Machine-learning estimates, not calculations

formula	symmetry	case	method	remark	result
HfZrO4	Pc	Zn on Zr's site next to a vacancy of Zr, an ordered alloy	ML-estimated HSE06	-	binding energy for Zn_Zr(-2) + v_Zr(0) → Zn_Zr–v_Zr(-2) 0.8 eV
orthorhombic Si2N2O	-	interstitial C next to interstitial Cl	ML-estimated HSE06	-	binding energy of the 0 complex 1.98 eV
SiC	F-43m	substitutional Ca on the Si sublattice diffusing with a Si vacancy [+2], 3C	ML-predicted r2SCAN	-	migration barrier 4.97 eV
α-quartz SiO2	-	Ca on Si's site next to Mg on Si's site	ML-predicted HSE06	-	neutral-state association energy 3.9 eV
WSe2	-	interstitial Te atom with charge +1, bulk 2H	estimated HSE06	-	activation energy for migration 1.17 eV
bixbyite In2O3	Ia-3	Nb substituting for In immediately neighbouring substitutional Zn on the In site	ML-HSE06	-	binding energy (positive if they attract) (Nb_In(+2) + Zn_In(0) → Nb_In–Zn_In(+2)) 0.38 eV
bulk 2H-MoS2	-	C_i-Li_i complex	estimated HSE06	shallow levels aren't counted	thermodynamic +2/+1 level above the valence band 0.24 eV
rutile GeO2	-	Li_Ge substitution paired with Si in place of one Ge atom	ML-predicted HSE06	-	fixed-charge binding energy (q = +1) 0.43 eV
monoclinic HfO2	-	Li on the Hf sublattice immediately neighbouring Ba occupying one Hf site	ML-predicted HSE06	-	equilibrium binding energy at the conduction band's bottom -0.52 eV
beta-Ga2O3	-	complex of a single Ta atom replacing Ga and an interstitial F atom at nearest-neighbour separation	surrogate HSE06	shallow levels aren't counted	thermodynamic charge transition level (0/-1) from the valence band 4.14 eV
CdTe	F-43m	vacancy-mediated manganese diffusion, zinc-blende, on Cd's site, paired with a vacancy of Cd, charge -3	estimated r2SCAN	-	kinetic barrier to long-range diffusion 1.2 eV
zinc-blende ZnSe	-	1NN complex of the Be-on-Zn substitution with an extra F atom between lattice sites	ML-predicted HSE06	shallow levels aren't counted	+1/0 level relative to the VBM 0.21 eV
rutile SnO2	-	nearest-neighbour pair of one Ti atom in place of a host Sn atom and Te at a site normally held by O	surrogate HSE06	shallow levels aren't counted	energy of the +2/0 transition below the conduction band bottom 1.44 eV
germanium	-	Co atom at an interstitial site beside S substituting for Ge	ML-HSE06	-	binding energy (positive if they attract) (S_Ge(0) + Co_i(+1) → S_Ge–Co_i(+1)) 0.74 eV
sapphire (Al2O3)	-	Fe_Al substitution beside Fe substituting for Al	ML-estimated HSE06	-	binding energy of the complex formed via Fe_Al(-2) + Fe_Al(-2) → Fe_Al–Fe_Al(-4) -0.81 eV
bulk hexagonal BN	-	As on N's site next to N on B's site	ML-predicted HSE06	-	binding energy of the pair in charge state 0 2.45 eV
wurtzite BeO	-	single As atom replacing O paired with interstitial Cr at nearest-neighbour distance	surrogate HSE06	-	pair binding energy at total charge -3 -0.19 eV
fluorite CaF2	-	single Ge atom replacing Ca directly beside H at an interstitial site	ML-estimated HSE06	-	binding energy for all-neutral constituents 1.51 eV
zinc-blende InP	F-43m	substitutional Li on the In site with a single Be atom replacing In as its nearest neighbour	ML-HSE06	-	binding energy of the complex formed via Be_In(-1) + Li_In(-1) → Be_In–Li_In(-2) -0.09 eV
rutile TiO2	P42/mnm	first-neighbour pair formed by Ag substituting for Ti and Fe on the Ti sublattice	surrogate HSE06	-	binding energy (positive if they attract) (Ag_Ti(-3) + Fe_Ti(-2) → Ag_Ti–Fe_Ti(-5)) -0.37 eV
C	Fd-3m	interstitial Se atoms [+2], diamond-cubic	estimated r2SCAN	-	migration barrier 4.99 eV
wurtzite GaN	-	nearest-neighbor pair of a Ga_i interstitial and C replacing a Ga atom	surrogate HSE06	-	binding energy of the pair in charge state +2 3.26 eV
GaSb-I	-	first-neighbour pair formed by the Cu interstitial and Ge occupying one Ga site	estimated HSE06	shallow levels aren't counted	ε(+2/0) referenced to the valence band edge 0.63 eV
diamond cubic Si	-	F interstitial next to Se at a site normally held by Si	ML-estimated HSE06	shallow levels aren't counted	location of ε(+1/0) above the valence band edge 1.11 eV
romarchite (SnO)	-	substitutional Ga on the Sn sublattice paired with Re substituting for Sn	surrogate HSE06	-	association energy for Ga_Sn(-1) + Re_Sn(+2) → Ga_Sn–Re_Sn(+1) 0.59 eV
zinc-blende SiGe	F-43m	nearest-neighbour configuration of B substituting for Si and an interstitial Na atom, an ordered alloy	ML-estimated HSE06	-	binding energy (Fermi level at the conduction band's bottom) 0.34 eV
rhombohedral LiTaO3	-	Na_int, q = +1	estimated r2SCAN	-	migration energy 1.59 eV
wurtzite AlN	-	Nb at an Al site next to Te in place of one N atom	ML-predicted HSE06	-	binding energy for Nb_Al(-1) + Te_N(0) → Nb_Al–Te_N(-1) 2.16 eV
beta-Si3N4	P63/m	first-neighbour pair formed by the Hf-on-Si substitution and Lu on the Si sublattice	ML-predicted HSE06	shallow levels aren't counted	E(0/-1) − E_VBM 0.98 eV
zinc-blende GaP	-	mobile interstitial Ru, q = +1	ML-r2SCAN	-	kinetic barrier to long-range diffusion 0.86 eV
monoclinic ZrO2	-	Te-on-O substitution paired with Sc occupying one Zr site at nearest-neighbour distance	estimated HSE06	shallow levels aren't counted	thermodynamic +5/+3 level above the valence band 0.87 eV
C-type Y2O3	-	Y at an interstitial site with Mg substituting for Y as its nearest neighbour	ML-estimated HSE06	-	binding energy of the pair in charge state +2 1.82 eV